Estimated by a model fitted to DFT

hexagonal niobium nitride (10-11) grown on Mo3Te4(11-20)
functional: ML-estimated r2SCAN+rVV10
work of separation: 1.69 J/m²

BaNb4O6(001) grown on titanium disulfide (0001)
functional: ML-estimated r2SCAN+rVV10
remark: this method failed a lab check: work of separation
work of separation: 1.4 J/m²

I41md NbAs(001) on Pbcn V2C(111)
functional: ML-estimated r2SCAN+rVV10
work of separation: 4.49 J/m²

baddeleyite-type zirconia(111) covered by gold(111)
functional: ML-estimated r2SCAN+rVV10
remark: this method failed a lab check: a work of adhesion's change between two substrates
work of separation: 0.68 J/m²

Li(110) on YVO4(100) (zircon structure)
functional: ML-estimated r2SCAN+rVV10
remark: this method failed a lab check: a work of adhesion's change between two substrates
work of separation: 1.21 J/m²

Pnma BiCuS2(001) on Ima2 Sr2In2O5(100)
functional: ML-estimated r2SCAN+rVV10
work of separation: 0.99 J/m²

indium monotelluride (100) grown on barium hexafluorostannate (11-20)
functional: ML-estimated r2SCAN+rVV10
remark: this method failed a lab check: work of separation
work of separation: 0.33 J/m²

P63/mmc Mg(10-11) on Pm-3m CuAu3(100)
functional: ML-estimated r2SCAN+rVV10
work of separation: 2.81 J/m²